Ba3LaNi2O8 (Amm2)
functional: ML-r2SCAN+U
A^U: 0.196

Cs₂RhSeCl₅ (Cmcm)
functional: ML-r2SCAN+rVV10
A^U: 0.54

La₂Ni₃CoGa₄ (P4̄m2)
functional: ML-r²SCAN
A^U: 1.00

La₈NiRh₂C (P2/m)
functional: ML-r²SCAN
A^U: 0.75

Ti₄CaZn (P4/mmm)
functional: ML-r²SCAN
A^U: 1.93

Ca₃Hf₂Ir₂Ru₂O₁₇ (P3̄1c)
functional: ML-r²SCAN
A^U: 0.71

Sn₂MnSe₆ (C2/m)
functional: ML-r2SCAN+rVV10
A^U: 4.3

Ca4LaPd5 (P4/mmm)
functional: ML-r²SCAN
A^U: 0.100

MgRuIn4 (Cmcm)
functional: ML-r²SCAN
A^U: 1.14

Mn₃Cr₂Co₉IrSe₁₇ (R3̄)
functional: ML-r2SCAN+rVV10
A^U: 0.138

TaTiFe (Ima2)
functional: ML-r²SCAN
A^U: 0.228

LaPt₂AlSn (P4/nmm)
functional: ML-r²SCAN
A^U: 3.5

ZrTiBiC (P3̄m1)
functional: ML-r²SCAN
A^U: 0.61

La₃AsTe₂ (C2/m)
functional: ML-r²SCAN
A^U: 2.20

CH₄RbN₃ (P3₂)
functional: ML-r2SCAN+rVV10
A^U: 0.47

C₁₀H₁₄Br₂MnN₂O₂ (P1̄)
functional: ML-r2SCAN+rVV10
A^U: 3.4